These calculated values have been blurred a little, so none is exact.

The entry for a W(110) contact to 1L ZrNCl records the approximate r2SCAN+rVV10 unrelaxed interfacial cleavage energy as about 0.6 J m-2.
Note on interstitial Be (Be_i) diffusion in hexagonal lanthanum(III) oxide (doubly positive) (remark: The lowest form's or the saddle's largest moves, in the smaller cell and then in HSE06, add up to over 0.8 Å, so HSE06's value is less sure): migration barrier within the (0 0 1) plane with approximate HSE06 hybrid DFT is about 0.87 eV.
Result for C2/c CaAl4O7(100) on Pnma GeS(100), approximate r2SCAN+rVV10 with HSE06 band edges level, Ec(CaAl4O7) - Ec(GeS): 0.7 eV.
For reference, the approximate r2SCAN+rVV10 with HSE06 band edges Ev(Mo0.75W0.25Se2) - Ev(PtTe2) for a PtTe2/Mo0.75W0.25Se2 heterobilayer (remark: this method failed a lab check: barrier for holes) is -1.24 eV.
As for LaRhO3(100) on top of BiFeO3(11-20), the interfacial work of separation with approximate r2SCAN+rVV10 comes out at 3.75 J m-2.
The short answer is that the approximate r2SCAN+rVV10 interfacial work of separation for Ta(110) on top of Ge2Sb2Te5(0001) (remark: this method failed a lab check: work of separation) is 2.89 J m-2.
For the (+2/+3) triple donor level above the valence band for a defect pair of a P-on-In antisite defect and a Si dopant on an In site (P_In–Si_In) in zinc-blende indium(III) phosphide (#216), the approximate r2SCAN meta-GGA value is 0.72 eV.
Density functional theory with approximate HSE06 hybrid DFT puts the ΔE for impurity transfer (bulk Si → bulk Si0.75Ge0.25) for Ga in place of Ge or Si at the interface of Si0.75Ge0.25 on Si(001) (1.69×10¹⁴ per cm²) (remark: the alloy is an ordered stand-in) at about -0.21 eV.
